# A fitted model's guesses for real and hypothetical materials

[ML-r2SCAN+rVV10 with HSE06 band edges] caesium hexachloroplatinate (space group Fm-3m, No. 225), missing platinum atom (remark: further charges may be stable): transition level above valence band (+1/0) = 1.2 eV
[ML-DD-RSH-CAM] ErPSe4 (space group Ibca, No. 73), zirconium at the erbium position (remark: further charges may be stable; 4f levels left out): transition level above valence band (+1/0) = 1.7 eV
[ML-r2SCAN with HSE06 band edges] barium gallate (space group P21/c, No. 14), gallium-on-barium antisite (remark: further charges may be stable): transition level above valence band (+1/0) = 3.1 eV
[ML-HSE] Ba2Zr7O16 (space group R-3, No. 148), bromine at the oxygen position (remark: further charges may be stable): transition level above valence band (+1/0) = 4.7 eV
[ML-HSE] potassium tetraoxotechnetate(VII) (space group I41/a, No. 88), nitrogen at the oxygen position (remark: further charges may be stable): transition level above valence band (+1/0) = 2.3 eV
[ML-HSE] sodium orthoplumbate (space group P-1, No. 2), tellurium at the oxygen position (remark: further charges may be stable): transition level above valence band (+1/0) = 1.6 eV
[ML-HSE] ZrWO4 (space group Pmn21, No. 31), oxygen-on-zirconium antisite (remark: further charges may be stable): transition level above valence band (+1/0) = 0.4 eV
[ML-r2SCAN with HSE06 band edges] lanthanum orthoniobate (space group C2/c, No. 15), zirconium at the lanthanum position (remark: further charges may be stable): transition level above valence band (+1/0) = 4.3 eV
[ML-HSE] BaAl4Se7 (space group Pmn21, No. 31), selenium-on-aluminum antisite (remark: further charges may be stable): transition level above valence band (+1/0) = 1.0 eV
[ML-r2SCAN with HSE06 band edges] Hg2P2O7·2H2O (space group P-1, No. 2), cobalt at the mercury position (remark: further charges may be stable): transition level above valence band (+1/0) = 1.1 eV
[ML-DD-RSH-CAM] Mg5Se3S2 (space group P4/m, No. 83), silicon at the magnesium position (remark: further charges may be stable): transition level above valence band (+1/0) = 2.2 eV
[ML-r2SCAN with HSE06 band edges] Sr2CaBN3 (space group P4/mmm), Mn on Sr's site (remark: further charges may be stable): transition level above valence band (+1/0) = 0.6 eV
[ML-r2SCAN with HSE06 band edges] C13H13N5S (space group P-1, No. 2), missing nitrogen atom (remark: further charges may be stable): transition level above valence band (+1/0) = 0.5 eV
[ML-DD-RSH-CAM] Sr2Bi2O7 (space group Imma, No. 74), neodymium at the strontium position (remark: further charges may be stable; 4f levels left out): transition level above valence band (+1/0) = 2.6 eV
[ML-DD-RSH-CAM] digallium triselenide (space group Cc, No. 9), nickel at the gallium position (remark: further charges may be stable): transition level above valence band (+1/0) = 0.0 eV
[ML-DD-RSH-CAM] Sr11Ga14O32 (space group C2, No. 5), missing oxygen atom (remark: further charges may be stable): transition level above valence band (+1/0) = 3.9 eV